Machine-learning estimates, not calculations

F-43m CdSe(110) on F-43m CuI(100) by ML-estimated r2SCAN+rVV10 -> interface separation energy 0.35 J/m2
Im-3m Nb(110)/Fd-3m YIr2(100) stack by ML-estimated r2SCAN+rVV10 -> interface separation energy 4.33 J/m2
F-43m ZnTe(111)A/Fm-3m BaF2(111) stack by ML-estimated r2SCAN+rVV10 -> interface separation energy 0.56 J/m2
Fm-3m Ag(111)/P63mc CdSe(11-20) stack by ML-estimated r2SCAN+rVV10 (remark: this method failed a lab check: work of separation) -> interface separation energy 0.83 J/m2